Estimates, from a fitted model

# ML-estimated Debye temperature [K]; ML-estimated heat of formation [eV/atom]; ML-estimated total thermal conductivity [W/(m K)]; ML-estimated melting point [kelvin]
Y4GeO8 497 -3.53 3.22 2340
Sb3SeO2 [P-3m1] 231 -0.84 1.03 963
Ca2In5P5 298 -0.67 3.57 1265
CaPd4Zn2 298 -0.59 60 1384
In0.6Sn0.2Se0.8Te0.4 [Fm-3m] 158 -0.50 0.65 999
YZrTaTiV 218 -0.04 12.4 1554
YInRh 236 -0.74 15.6 1579
SrNi1.18Pt1.82P 222 -0.80 14.1 1493
Rb5V21Te23 175 -0.67 1.46 1434
GdIn2Ir2 199 -0.54 18.7 1765
Lu2ZnTe4 173 -1.21 1.30 1506
CsRu2Pb2 132 0.12 2.27 1021
MgCr6Ge6 455 -0.13 2.67 1306
SrCoAsF 322 -1.93 5.0 1462
CrSbTe 231 -0.25 5.0 1163
EuSiAs 266 -0.90 3.56 1546
NdRhAs 249 -1.16 6.3 1794
La0.743Fe3.69Co0.31Sb12 303 -0.20 1.58 1176
GePdSb 267 -0.36 14.8 994
CeTaGe3 275 -0.65 3.27 1755
Cu7AgP5O20 424 -1.73 2.58 1171
EuPtRh4 282 -0.34 21.4 1975
Si4Ni 552 -0.16 33.0 1083
K0.95Ni1.86Se1.9Te0.1 201 -0.62 2.77 1162
FeBrSi 303 -0.50 5.2 1074
Mo2TiAlSi2 551 -0.60 9.5 2083
AuB3Sr 436 -0.40 24.7 1863
NbTi0.3Mn1.7 [P63/mmc] 413 -0.20 8.1 1721
CaPdGe3 264 -0.54 25.3 1125
CaP2 401 -0.87 2.90 1358
Cu4Ge2H2O9 380 -1.28 3.93 1224
K2TiSi2O7 503 -3.01 2.51 1419